Within ML-HSE, VCs₃S₄ (space group F4̄3m, cubic) is found to have an electronic dielectric constant of 3.48.

Within ML-HSE, FeLaF₆ (space group Fm3̄m, cubic) is found to have an electronic dielectric constant of 2.04.

Within ML-HSE06, on the structure from r2SCAN, MgZnSi2As4 (space group I-4) is found to have an ion-clamped dielectric constant from the HSE06 hybrid functional of 9.4.

ZnBeSi₂As₄ (space group I4̄, tetragonal) was studied in ML-HSE, where its electronic dielectric constant equals 9.9.

Sn₂BaBr₆ (space group P3̄1m, trigonal) was studied in ML-r²SCAN, where its optical dielectric constant calculated with r2SCAN equals 4.13.

Within ML-r2SCAN and r2SCAN+rVV10, SrSbF₅ (space group P2/m, monoclinic) is found to have an electronic dielectric constant of 2.54.

Within ML-r²SCAN, Pb₄Ge₃TiO₁₂ (space group Pc, monoclinic) is found to have an optical dielectric constant calculated with r2SCAN of 4.70.

Ga₂PbSb₂O₇ (space group Ama2, orthorhombic) was studied in ML-r²SCAN, where its electronic dielectric constant equals 4.28.